triclinic MgNb4NiO12 (P1, no. 1), temperature: 300 by ML-r2SCAN -> κ_L (avg., isotopically pure, 300 K, r2SCAN-BTE) 4.6 W/(m·K)
rhombohedral arsenic telluride (R3c, no. 161), temperature: 300 by ML-r2SCAN -> κ_L (avg., isotopically pure, 300 K, r2SCAN-BTE) 1.00 W/(m·K)